Calculated results with some random noise added

When the Sc–Mg complex (Sc$_\text{Hf}$–Mg$_\text{Hf}$) in monoclinic HfO$_{2}$ is calculated with approximate HSE, the binding energy of the complex for Mg$_\text{Hf}^{×}$ + Sc$_\text{Hf}$′ ⇌ (Mg$_\text{Hf}$-Sc$_\text{Hf}$)′ (energy cost of separating the pair) is 0.35 eV. We ran approximate r²SCAN on B migration by the interstitial mechanism in Ni in Fm-3m (fcc) and found that its E$_{m}$ (3D) is 1.08 eV.